Learned estimates of DFT results for possibly hypothetical materials:

With ML-r2SCAN+rVV10, we obtain for KScGeS3 [P2_1/m, No. 11] an energy separation to the next conduction band of 0.6 eV. With ML-r²SCAN, we obtain for SmCuSi [P6_3/mmc, No. 194] an interband ε_2 at 1 eV of 37. Calculations on Bi4Nb2O11 [P-1, No. 2] with ML-HSE yield an estimated direct band gap of 3.7 eV. Calculations on Y12GaAl3 [P4/mmm, No. 123] with ML-r²SCAN yield a total DOS at the Fermi energy of 0.9 per eV per atom. With ML-r²SCAN, we obtain for Ba4Y3Ag2B4Cl2O16 [P2/c, No. 13] a minimum lattice thermal conductivity κ_min of 1.0 W/(m·K). Calculations on Cd4TeS2 [R-3m, No. 166] with ML-r2SCAN+rVV10 yield an elastic stiffness constant C33 of 69 GPa. Calculations on ZnGa2SnN4 [Pc] with ML-r2SCAN + SOC yield a valence-band spin splitting Δ_v of 0.0 meV. Calculations on SnSiSe4 [P-42c, No. 112] with ML-r2SCAN+rVV10 yield a phonon free energy at 50 K of 31 meV atom⁻¹.